Formula  Symmetry  System  Theory  Result
Cd<sub>4</sub>ZnO<sub>5</sub> (123) surface  No. 82  -  ML-RPBE  RPBE adsorption energy of O 3.0 eV
ZrSe2  P-3m1  (0001) surface  ML-DFT (r2SCAN)  F adsorption energy (r2SCAN) 1.0 eV
Mg<sub>2</sub>Sc<sub>12</sub>Co<sub>3</sub>Ag (331) surface  No. 216  -  ML-DFT (r2SCAN)  *NH<sub>3</sub> adsorption energy ΔE from r2SCAN -1.2 eV
KBe<sub>4</sub>P<sub>3</sub> (100) surface  No. 63  -  an ML model of the study of adsorption in HSE06+D4 (starting from r²SCAN+rVV10's structures)  HSE06-D4 E<sub>ad</sub> of S -0.9 eV
Sc3IrGa5  P-62m  (20-21) surface  ML-RPBE  RPBE adsorption energy of O -1.9 eV
Cu<sub>2</sub>Ti<sub>9</sub>Be (001) surface  No. 63  -  ML-RPBE  HCOO adsorption energy using the revised PBE functional of Hammer, Hansen and Nørskov -3.3 eV
CaIn<sub>3</sub> (310) surface  No. 221  -  ML-BEEF-vdW, on RPBE's structures  BEEF-vdW-computed energy of adsorption for CO -0.5 eV
RaSiTeO<sub>6</sub> (10-10) surface  No. 149  -  an ML model of the study of adsorption in HSE06+D4 (starting from r²SCAN's structures)  E<sub>ads</sub> of H<sub>2</sub>O (HSE06+D4) -1.2 eV
NbRh<sub>2</sub>B<sub>4</sub> (001) surface  No. 71  -  ML-DFT (r2SCAN)  O adsorption energy (r2SCAN) 0.1 eV
Ti<sub>3</sub>Ni<sub>4</sub>Al (110) surface  No. 123  -  ML-RPBE  CO adsorption energy using the revised PBE functional of Hammer, Hansen and Nørskov -2.1 eV
MnCo<sub>3</sub>Ga<sub>2</sub>Te<sub>2</sub> (01-18) surface  No. 166  -  ML-DFT (r2SCAN)  *H<sub>2</sub>O adsorption energy ΔE from r2SCAN -0.5 eV
Sc<sub>3</sub>Zn (011) surface  No. 71  -  ML-DFT (r2SCAN)  O adsorption energy (r2SCAN) -3.8 eV
BiIrO<sub>4</sub> (100) surface  No. 14  -  ML-RPBE  RPBE adsorption energy of S 0.8 eV
Sr<sub>2</sub>PaN<sub>3</sub> (001) surface  No. 70  -  an ML model of the study of adsorption in HSE06 (starting from r²SCAN+rVV10's structures)  E<sub>ads</sub> of CO (HSE06) -1.4 eV
YN  Fm-3m  (110) surface  ML-RPBE  RPBE adsorption energy of Cl -1.7 eV
Tl3Mg2US6  C2/m  (1 0 0)-oriented surface  an ML model of the study of adsorption in HSE06+D4 (starting from r²SCAN's structures)  HSE06-D4 E<sub>ad</sub> of H 0.5 eV
Ni2PTe2  Imm2  (100) surface  ML-RPBE  COOH adsorption energy using the revised PBE functional of Hammer, Hansen and Nørskov 0.0 eV
NdPd2AlSi  P4/nmm  (103) surface  ML-DFT (r2SCAN)  O adsorption energy (r2SCAN) -2.2 eV
Ir<sub>5</sub>Ni (131) surface  No. 65  -  ML-RPBE  RPBE adsorption energy of H -0.4 eV
Hf3MnN  Cmcm  (131) surface  an ML model of the study of adsorption in HSE06+D4 (starting from r²SCAN's structures)  HSE06-D4 E<sub>ad</sub> of S -3.9 eV
ZnGa<sub>12</sub>Al<sub>6</sub> (3-1-21) surface  No. 148  -  ML-DFT (r2SCAN)  *NH<sub>3</sub> adsorption energy ΔE from r2SCAN -0.8 eV
ScFeI<sub>2</sub> (0001) surface  No. 166  -  ML-BEEF-vdW, on RPBE's structures  BEEF-vdW chlorine adsorption energy E<sub>ads</sub> -0.1 eV
ErPdGe (001) surface  No. 44  -  ML-RPBE  RPBE adsorption energy of O -1.7 eV
Mn<sub>5</sub>Si<sub>2</sub>B (001) surface  No. 140  -  ML-DFT (r2SCAN)  *NH<sub>3</sub> adsorption energy ΔE from r2SCAN -1.0 eV